- orthorhombic aluminum tetraoxycarbide (Al4CO4) in Cmc2_1, #36, silicon-on-carbon substitution (SiC): ML-DD-RSH-CAM (remark: further charges may be stable) trap level Et − Ev (0/−1) 5.74 eV
- monoclinic Ag6W3O8(TeO3)4 in C2/c, #15, nitrogen-on-oxygen substitution (NO): ML-r2SCAN with HSE06 band edges (remark: further charges may be stable) trap level Et − Ev (0/−1) 1.07 eV
- rhombohedral Mo3WS6O2 in R3m, #160, tungsten antisite on the oxygen site (WO): ML-HSE06 (remark: further charges may be stable) trap level Et − Ev (0/−1) 0.97 eV
- rhombohedral cadmium metagermanate (CdGeO3) in R-3, #148, copper-on-germanium substitution (CuGe): ML-HSE06 (remark: further charges may be stable) trap level Et − Ev (0/−1) 1.52 eV
- trigonal mercury sulfide (HgS) in P3_221, #154, lithium-on-mercury substitution (LiHg): ML-r2SCAN+rVV10 with HSE06 band edges (remark: further charges may be stable) trap level Et − Ev (0/−1) 0.56 eV
- tetragonal AgGeBO4 in I-4, #82, missing boron atom (VB): ML-r2SCAN with HSE06 band edges (remark: further charges may be stable) trap level Et − Ev (0/−1) 1.48 eV
- KDyS2 in R-3m, Ni atom occupying a Dy lattice site: ML-DD-RSH-CAM (remark: further charges may be stable; 4f levels left out) trap level Et − Ev (0/−1) 0.86 eV
- cubic CaTeF6 in Fm-3m, #225, interstitial fluorine (F_{i}): ML-r2SCAN with HSE06 band edges (remark: further charges may be stable) trap level Et − Ev (0/−1) 1.57 eV
- Ag2GaAlTe4 in I-4, Cu on Ga's site: ML-HSE06 (remark: further charges may be stable) trap level Et − Ev (0/−1) 0.10 eV
- trigonal barium zincate (BaZnO2) in P3_121, #152, iridium-on-zinc substitution (IrZn): ML-r2SCAN with HSE06 band edges (remark: further charges may be stable) trap level Et − Ev (0/−1) 3.29 eV
- monoclinic In2GeTe4 in C2/m, #12, nitrogen-on-tellurium substitution (NTe): ML-HSE06 (remark: further charges may be stable) trap level Et − Ev (0/−1) 0.01 eV
- AlGeTe3 in R-3, Al vacancy: ML-HSE06 (remark: further charges may be stable) trap level Et − Ev (0/−1) 0.38 eV
- orthorhombic Ba2SrAs4 (barium strontium arsenide) in Fdd2, #43, tin-on-arsenic substitution (SnAs): ML-HSE06 (remark: further charges may be stable) trap level Et − Ev (0/−1) 0.74 eV
- monoclinic Lu2O2(O2) in C2/m, #12, nitrogen-on-oxygen substitution (NO): ML-r2SCAN with HSE06 band edges (remark: further charges may be stable) trap level Et − Ev (0/−1) 2.69 eV
- trigonal Ac2O2S in P-3m1, #164, oxygen antisite on the sulfur site (OS): ML-HSE06 (remark: further charges may be stable) trap level Et − Ev (0/−1) 4.12 eV
- orthorhombic SrPb4Se5 (strontium lead selenide) in Immm, #71, nitrogen-on-selenium substitution (NSe): ML-DD-RSH-CAM (remark: further charges may be stable) trap level Et − Ev (0/−1) 0.00 eV
- monoclinic WO(P2O7) in C2/m, #12, carbon-on-oxygen substitution (CO): ML-HSE06 (remark: further charges may be stable) trap level Et − Ev (0/−1) 2.86 eV
- triclinic Cd2Hg4Ge6P9N3 in P-1, #2, missing nitrogen atom (VN): ML-r2SCAN with HSE06 band edges (remark: further charges may be stable) trap level Et − Ev (0/−1) 0.63 eV
- rhombohedral AgScO2 (silver scandium oxide) in R-3m, #166, magnesium-on-scandium substitution (MgSc): ML-r2SCAN with HSE06 band edges (remark: further charges may be stable) trap level Et − Ev (0/−1) 0.31 eV
- orthorhombic lanthanum indate (LaInO3) in Pnma, #62, magnesium-on-lanthanum substitution (MgLa): ML-r2SCAN with HSE06 band edges (remark: further charges may be stable) trap level Et − Ev (0/−1) 0.68 eV
- cubic potassium selenide (K2Se) in Fm-3m, #225, nitrogen-on-selenium substitution (NSe): ML-r2SCAN+rVV10 with HSE06 band edges (remark: further charges may be stable) trap level Et − Ev (0/−1) 2.78 eV
- monoclinic gallium(III) telluride (Ga2Te3) in Cc, #9, tellurium antisite on the gallium site (TeGa): ML-HSE06 (remark: further charges may be stable) trap level Et − Ev (0/−1) 0.45 eV
- monoclinic SrLaMgTaO6 in Pc, #7, lithium-on-magnesium substitution (LiMg): ML-HSE06 (remark: further charges may be stable) trap level Et − Ev (0/−1) 0.73 eV
- In3AlSb4 in I-42m, Fe on In's site: ML-r2SCAN+rVV10 with HSE06 band edges (remark: further charges may be stable) trap level Et − Ev (0/−1) 0.32 eV
- CdTiTeO6 in P312, Cl on O's site: ML-DD-RSH-CAM (remark: further charges may be stable) trap level Et − Ev (0/−1) 4.51 eV
- monoclinic Rb2HfSe3 (rubidium hafnium selenide) in P2_1/m, #11, rubidium antisite on the selenium site (RbSe): ML-DD-RSH-CAM (remark: further charges may be stable) trap level Et − Ev (0/−1) 2.64 eV
- tetragonal sodium borohydride (NaBH4) in P4_2/nmc, #137, gadolinium-on-sodium substitution (GdNa): ML-HSE06 (remark: further charges may be stable; 4f levels left out) trap level Et − Ev (0/−1) 7.46 eV
- cubic Ga7AlSb8 (gallium aluminum antimonide) in F-43m, #216, silicon-on-gallium substitution (SiGa): ML-HSE06 (remark: further charges may be stable) trap level Et − Ev (0/−1) 1.12 eV
- tetragonal LiCd2InS4 (lithium cadmium indium sulfide) in I-42m, #121, magnesium-on-indium substitution (MgIn): ML-r2SCAN with HSE06 band edges (remark: further charges may be stable) trap level Et − Ev (0/−1) 0.51 eV
- K2BeSnTe4 in I-42m, Sb on Sn's site: ML-r2SCAN with HSE06 band edges (remark: further charges may be stable) trap level Et − Ev (0/−1) 1.13 eV
- monoclinic Sr2HfZrSe2S4 in P2_1/c, #14, tellurium-on-selenium substitution (TeSe): ML-r2SCAN with HSE06 band edges (remark: further charges may be stable) trap level Et − Ev (0/−1) 1.91 eV
- triclinic LiAcW2O8 (lithium actinium tungsten oxide) in P-1, #2, missing actinium atom (VAc): ML-r2SCAN with HSE06 band edges (remark: further charges may be stable) trap level Et − Ev (0/−1) 1.50 eV